Li_Zn in PtZnBa3O6 (R-3c) was studied in ML-r2SCAN with HSE06 band edges (remark: further charges may be stable), where its acceptor ionization energy (-1/0) equals 0.80 eV.

Within ML-DFT-HSE06, Li_Ca in CaSiN2 (Pbca) (remark: further charges may be stable) is found to have an acceptor ionization energy (-1/0) of 0.34 eV.